Learned estimates of DFT results for materials that may not exist:

With ML-r²SCAN+rVV10, we obtain for ordered SiSe0.5Te1.5 (Cm, No. 8) a mh* of 1.08 m_0.

With ML-r²SCAN, we obtain for an isolated Sb impurity in manganese (I-43m, No. 217) an enthalpy of dissolution of the solute from its elemental form of -0.29 eV.

Calculations on silver dicyanamide (P3121, No. 152) with ML-HSE06 yield an optical permittivity ε_opt of 3.44.

Calculations on the interface between Cd(0001) and BaO-ended BaZrO3(001) with ML-r²SCAN+rVV10 with HSE06 band edges yield an n-SBH of 1.84 eV.

Calculations on the interface between Ru(0001) and YAlO3(100) with ML-r²SCAN+rVV10 with HSE06 band edges yield an n-SBH of 3.41 eV.

Calculations on NbB on top of CdTe(001) with ML-r²SCAN with HSE06 band edges (remark: this method failed a lab check) yield an n-SBH of 0.52 eV.

With ML-r²SCAN+rVV10, we obtain for two-layer Pd2TlSe3 (remark: this method failed a lab check) a work of separation W_sep of 0.526 J m-2.

Calculations on the junction between Cd0.5Mg0.5Te and Al0.375In0.625Sb grown on In0.75Al0.25Sb(110) with ML-HSE06 + SOC (remark: this method failed a lab check) yield a ΔEv (Mg0.5Cd0.5Te relative to In0.625Al0.375Sb) of -1.01 eV.

Calculations on YSbCu4 (Pmmm) with ML-r²SCAN yield an ωp of 4.42 eV.

Calculations on Ag4SbTe5Se2 (P3, No. 143) with ML-r²SCAN+rVV10 yield an ωp of 2.16 eV.

Calculations on La6TlGaP8 (P21, No. 4) with ML-r²SCAN+rVV10 yield a predicted band-gap energy of 0.32 eV.

Calculations on Sr3Cu14Ag6F52 (P-3, No. 147) (absolute temperature 300 K) with ML-r²SCAN yield an isotope-pure lattice thermal conductivity (LTC) of 1.26 W m-1 K-1.

Calculations on KGdCr2O8 (P212121, No. 19) with ML-r²SCAN yield a compression modulus of 35.0 GPa.

Calculations on a (011)-oriented KPaUO6 surface (Imma, No. 74) with ML-r²SCAN yield a VBM depth below vacuum of 5.38 eV.

With ML-r²SCAN, we obtain for amorphous Al43Mg29Sr28 oxide (remark: a learned potential made the glass) a ΔEf of -3.06 eV atom⁻¹.

Calculations on NaPt2 (P63/mmc, No. 194) with ML-r²SCAN yield a ρ(300 K) of 14.4 uOhm cm.